Surrogate-model predictions

formula & symmetry & system & functional & remark & result \\
\hline
wurtzite GaN & - & substitutional silver on the gallium sublattice paired with carbon in place of one nitrogen atom & ML-estimated HSE06 & shallow levels aren't counted & depth of the -2/-3 level below the CBM 0.14 eV \\
germanium & - & interstitial Hf atom carrying total charge +2 & surrogate r2SCAN & - & kinetic barrier to long-range diffusion 1.47 eV \\
monoclinic ZrO2 & P21/c & nearest-neighbor pair of a B_Zr substitution and As in place of one O atom & surrogate HSE06 & - & neutral binding energy 3.88 eV \\
SiGe, ordered as zinc blende (the real alloy is random) & - & Ga_Ge-Sn_Ge complex & ML-predicted HSE06 & - & charge-conserving binding energy for Ga_Ge(-1) + Sn_Ge(0) → Ga_Ge–Sn_Ge(-1) 0 eV \\
zinc-blende AlAs & - & one Cu atom in place of a host Al atom and Na occupying one Al site on neighbouring sites & estimated HSE06 & shallow levels aren't counted & transition level above valence band (0/-1) 0.45 eV \\
zircon, ZrSiO4 & - & Mg on Zr's site next to Sc on Zr's site & estimated HSE06 & - & fixed-charge binding energy (q = 0) 0.66 eV \\
bulk 2H-WS2 & - & 1NN complex of the Be_W substitutional defect with Ge at a site normally held by W & ML-predicted HSE06 & - & E_B (neutral) 0.43 eV \\
rhombohedral perovskite LaAlO3 & - & N_O-Sc_Al pair & surrogate HSE06 & - & binding energy (positive if they attract) (N_O(+4) + Sc_Al(0) → N_O–Sc_Al(+4)) 0.17 eV \\